Machine-learning estimates, not calculations

{"formula": "fcc Al(111)/cubic CsAu(110)", "xc": "ML-estimated r²SCAN+rVV10", "remark": "this method failed a lab check: work of separation", "work per unit area to separate the interface into two free surfaces [J/m2]": 0.99}
{"formula": "R-3m B6P(10-11) on P21/c As2Se3(010)", "xc": "ML-estimated r²SCAN+rVV10", "work per unit area to separate the interface into two free surfaces [J/m2]": 2.19}
{"formula": "F-43m NiMnSb(100) on Fm-3m TaC(100)", "xc": "ML-estimated r²SCAN+rVV10", "work per unit area to separate the interface into two free surfaces [J/m2]": 2.36}
{"formula": "cubic HfC(100)/tetragonal NbP(001)", "xc": "ML-estimated r²SCAN+rVV10", "work per unit area to separate the interface into two free surfaces [J/m2]": 5.19}
{"formula": "Pm-3m BaMoO3(100) on Fm-3m NiO(100)", "xc": "ML-estimated r²SCAN+rVV10", "remark": "this method failed a lab check: work of separation", "work per unit area to separate the interface into two free surfaces [J/m2]": 2.66}
{"formula": "rhombohedral Bi(01-12)/WC-type MoP(0001)", "xc": "ML-estimated r²SCAN+rVV10", "work per unit area to separate the interface into two free surfaces [J/m2]": 3.35}
{"formula": "P63/mmc Zr(0001) on I4/mcm Hf2Ge(211)", "xc": "ML-estimated r²SCAN+rVV10", "work per unit area to separate the interface into two free surfaces [J/m2]": 3.64}
{"formula": "rhombohedral RhF3(01-12)/tetragonal Ca3BN3(110)", "xc": "ML-estimated r²SCAN+rVV10", "work per unit area to separate the interface into two free surfaces [J/m2]": 1.74}
{"formula": "tetragonal V3B2(201)/SiO2(100) [I-42d]", "xc": "ML-estimated r²SCAN+rVV10", "remark": "this method failed a lab check: work of separation", "work per unit area to separate the interface into two free surfaces [J/m2]": 2.61}
{"formula": "orthorhombic Pd3S(111)/tetragonal TiH2(101)", "xc": "ML-estimated r²SCAN+rVV10", "work per unit area to separate the interface into two free surfaces [J/m2]": 2.56}
{"formula": "fcc Ni(111)/orthorhombic MgB4(100)", "xc": "ML-estimated r²SCAN+rVV10", "remark": "this method failed a lab check: work of separation", "work per unit area to separate the interface into two free surfaces [J/m2]": 2.64}
{"formula": "cubic PdCu3(100)/defect chalcopyrite ZnIn2Se4(001)", "xc": "ML-estimated r²SCAN+rVV10", "remark": "this method failed a lab check: work of separation", "work per unit area to separate the interface into two free surfaces [J/m2]": 1.58}
{"formula": "tetragonal Hf2Si(211)/orthorhombic Pd7Se4(110)", "xc": "ML-estimated r²SCAN+rVV10", "work per unit area to separate the interface into two free surfaces [J/m2]": 3.6}
{"formula": "monoclinic Ni3Sn4(20-1)/tetragonal BiOBr(001)", "xc": "ML-estimated r²SCAN+rVV10", "remark": "this method failed a lab check: work of separation", "work per unit area to separate the interface into two free surfaces [J/m2]": 0.37}
{"formula": "orthorhombic Ca2SiO4(100)/rhombohedral MgAl2Se4(0001)", "xc": "ML-estimated r²SCAN+rVV10", "work per unit area to separate the interface into two free surfaces [J/m2]": 0.32}
{"formula": "orthorhombic Ag2SiO3(011)/trigonal Te(10-10)", "xc": "ML-estimated r²SCAN+rVV10", "work per unit area to separate the interface into two free surfaces [J/m2]": 1.02}